{"formula": "Ag1 Bi2 Cs1 O16 W4", "sg": "C2/m", "case": "carbon replacing oxygen", "xc": "ML-r2SCAN with HSE06 band edges", "remark": "further charges may be stable", "(0/-1) charge transition level above the VBM [eV]": 1.72}
{"formula": "Ag2 Ge1 O3", "sg": "P2_12_12_1", "case": "carbon replacing oxygen", "xc": "ML-DD-RSH-CAM", "remark": "further charges may be stable", "(0/-1) charge transition level above the VBM [eV]": 1.84}
{"formula": "O4 Sr1 W1", "sg": "I4_1/a", "case": "hydrogen interstitial", "xc": "ML-HSE", "remark": "further charges may be stable", "(0/-1) charge transition level above the VBM [eV]": 4.69}
{"formula": "C2 Lu2 O7", "sg": "P2_1/c", "case": "vanadium replacing lutetium", "xc": "ML-r2SCAN with HSE06 band edges", "remark": "further charges may be stable", "(0/-1) charge transition level above the VBM [eV]": 4.34}
{"formula": "As1 B1 O3 Sr3", "sg": "P6_3/mmc", "case": "arsenic-on-oxygen antisite defect", "xc": "ML-r2SCAN with HSE06 band edges", "remark": "further charges may be stable", "(0/-1) charge transition level above the VBM [eV]": 1.41}
{"formula": "RbNdS2", "sg": "P21/m", "case": "S on Rb's site", "xc": "ML-HSE", "remark": "further charges may be stable; 4f levels left out", "(0/-1) charge transition level above the VBM [eV]": 1.23}
{"formula": "Bi2Si3O9", "sg": "P63/m", "case": "N on O's site", "xc": "ML-r2SCAN with HSE06 band edges", "remark": "further charges may be stable", "(0/-1) charge transition level above the VBM [eV]": 1.94}
{"formula": "Au1 K1 Se1", "sg": "Cmcm", "case": "nitrogen replacing selenium", "xc": "ML-r2SCAN+rVV10 with HSE06 band edges", "remark": "further charges may be stable", "(0/-1) charge transition level above the VBM [eV]": 1.73}
{"formula": "SrGa2Si2O8 feldspar", "case": "chromium replacing gallium", "xc": "ML-r2SCAN with HSE06 band edges", "remark": "further charges may be stable", "(0/-1) charge transition level above the VBM [eV]": 4.85}
{"formula": "B3 Ca1 Lu1 N6 Th1", "sg": "P-1", "case": "nitrogen vacancy", "xc": "ML-HSE", "remark": "further charges may be stable", "(0/-1) charge transition level above the VBM [eV]": 3.54}
{"formula": "Au1 Ba1 La1 Se2 Te1", "sg": "Cmcm", "case": "magnesium replacing lanthanum", "xc": "ML-HSE", "remark": "further charges may be stable", "(0/-1) charge transition level above the VBM [eV]": 0.04}
{"formula": "Ag2 S4 Sn1 Ti1", "sg": "Pmn2_1", "case": "gallium replacing tin", "xc": "ML-DD-RSH-CAM", "remark": "further charges may be stable", "(0/-1) charge transition level above the VBM [eV]": 1.12}
{"formula": "SrLi4Zn4P5", "sg": "P-1", "case": "Pd on Sr's site", "xc": "ML-r2SCAN with HSE06 band edges", "remark": "further charges may be stable", "(0/-1) charge transition level above the VBM [eV]": 0.39}
{"formula": "Ag3GaSnO5", "sg": "P31m", "case": "F on O's site", "xc": "ML-r2SCAN with HSE06 band edges", "remark": "further charges may be stable", "(0/-1) charge transition level above the VBM [eV]": 1.58}
{"formula": "CuInO2", "sg": "P63/mmc", "case": "N on O's site", "xc": "ML-HSE", "remark": "further charges may be stable", "(0/-1) charge transition level above the VBM [eV]": 0.56}
{"formula": "F4 Pd1", "sg": "Fdd2", "case": "sulfur replacing fluorine", "xc": "ML-HSE", "remark": "further charges may be stable", "(0/-1) charge transition level above the VBM [eV]": 2.86}
{"formula": "O3 Ti1 Zn1", "sg": "R3c", "case": "dysprosium replacing zinc", "xc": "ML-r2SCAN with HSE06 band edges", "remark": "further charges may be stable; 4f levels left out", "(0/-1) charge transition level above the VBM [eV]": 4.23}
{"formula": "Ba1 Ni1 O2", "sg": "Cmcm", "case": "phosphorus replacing oxygen", "xc": "ML-HSE", "remark": "further charges may be stable", "(0/-1) charge transition level above the VBM [eV]": 1.35}
{"formula": "Li3 P7", "sg": "P2_12_12_1", "case": "germanium replacing phosphorus", "xc": "ML-r2SCAN with HSE06 band edges", "remark": "further charges may be stable", "(0/-1) charge transition level above the VBM [eV]": 0.48}
{"formula": "InGa7As8", "sg": "F-43m", "case": "Mg on In's site", "xc": "ML-HSE", "remark": "further charges may be stable", "(0/-1) charge transition level above the VBM [eV]": 0.03}
{"formula": "ZnTe", "sg": "P63mc", "case": "Ge on Zn's site", "xc": "ML-HSE", "remark": "further charges may be stable", "(0/-1) charge transition level above the VBM [eV]": 1.90}
{"formula": "Ge1 Si1", "sg": "F-43m", "case": "aluminum replacing silicon", "xc": "ML-HSE", "remark": "further charges may be stable", "(0/-1) charge transition level above the VBM [eV]": 0.04}
{"formula": "B1 Cu2 In1 Se4", "sg": "I-4", "case": "nitrogen replacing selenium", "xc": "ML-r2SCAN with HSE06 band edges", "remark": "further charges may be stable", "(0/-1) charge transition level above the VBM [eV]": 0.08}
{"formula": "Al7 In1 N8", "sg": "Cm", "case": "magnesium replacing indium", "xc": "ML-DD-RSH-CAM", "remark": "further charges may be stable", "(0/-1) charge transition level above the VBM [eV]": 1.20}
{"formula": "Cu2 Ge1 Hg1 S3 Se1", "sg": "Cm", "case": "lithium replacing mercury", "xc": "ML-HSE", "remark": "further charges may be stable", "(0/-1) charge transition level above the VBM [eV]": 0.04}
{"formula": "Ca5 N6 Si2", "sg": "C2/m", "case": "lithium replacing calcium", "xc": "ML-r2SCAN with HSE06 band edges", "remark": "further charges may be stable", "(0/-1) charge transition level above the VBM [eV]": 0.52}
{"formula": "Sc2Se3", "sg": "Fddd", "case": "Mn on Sc's site", "xc": "ML-DD-RSH-CAM", "remark": "further charges may be stable", "(0/-1) charge transition level above the VBM [eV]": 0.47}
{"formula": "Cd1 Ge1 O5 Sn1", "sg": "R-3m", "case": "gallium replacing germanium", "xc": "ML-r2SCAN with HSE06 band edges", "remark": "further charges may be stable", "(0/-1) charge transition level above the VBM [eV]": 1.18}
{"formula": "Ag2 Si1 Te4 Zn1", "sg": "I-4", "case": "antimony replacing zinc", "xc": "ML-r2SCAN+rVV10 with HSE06 band edges", "remark": "further charges may be stable", "(0/-1) charge transition level above the VBM [eV]": 1.12}
{"formula": "C5H8N4O4", "sg": "Cc", "case": "gold replacing hydrogen", "xc": "ML-r2SCAN with HSE06 band edges", "remark": "further charges may be stable", "(0/-1) charge transition level above the VBM [eV]": 3.23}
{"formula": "Ag1 Nb1 Rb2 S4", "sg": "Fddd", "case": "selenium replacing niobium", "xc": "ML-r2SCAN+rVV10 with HSE06 band edges", "remark": "further charges may be stable", "(0/-1) charge transition level above the VBM [eV]": 1.69}
{"formula": "Hf2 Mg1 O5", "sg": "Cmcm", "case": "nitrogen replacing oxygen", "xc": "ML-r2SCAN with HSE06 band edges", "remark": "further charges may be stable", "(0/-1) charge transition level above the VBM [eV]": 2.15}